# Values estimated by a neural network (not simulated directly)

compound, symmetry, functional, electronic part of the polarisability (α_el) [Å³ per formula unit]
tetragonal AgInGeSe4, "I-4, tetragonal", ML-HSE06, 29.4
tetragonal Tm5AgS8 (thulium silver sulfide), "I-4, tetragonal", ML-HSE06, 47.2